{"compound": "orthorhombic Rb2WO2F4", "space_group": "Cmc21, orthorhombic", "method": "ML-r²SCAN", "hole effective mass [m₀]": 16.6}
{"compound": "In0.0625Al0.9375As0.9375P0.0625/Ga0.4375Al0.5625As heterostructure grown on GaAs0.25P0.75(001)", "method": "ML-HSE06 + SOC", "remark": "this method failed a lab check", "barrier height for electrons going from the first layer to the second layer [eV]": 0.24}
{"compound": "monoclinic C8H12ClNO2", "space_group": "Cc, monoclinic", "method": "ML-r²SCAN", "remark": "without LO-TO splitting", "highest optical phonon frequency at Γ [cm⁻¹]": 3291}
{"compound": "monoclinic Nb2V3Ga4(10-2) surface", "space_group": "P21/c, monoclinic", "method": "ML-r²SCAN", "WF [eV]": 4.29}
{"compound": "orthorhombic BaLuTi2N4(001) surface", "space_group": "Imma, orthorhombic", "method": "ML-r²SCAN", "specific surface energy [J m⁻²]": 0.60}
{"compound": "1L GaS/Rh(110) interface", "method": "ML-r2SCAN+rVV10", "unrelaxed work of adhesion [J m⁻²]": 1.44}
{"compound": "trigonal gallium(III) chloride(10-11) surface", "space_group": "P-31m, trigonal", "method": "ML-r2SCAN+rVV10", "specific surface energy [J m⁻²]": 0.17}
{"compound": "Ba2CdN", "space_group": "P4/mmm", "method": "ML-r2SCAN+rVV10", "predicted band-gap energy [eV]": 0.00}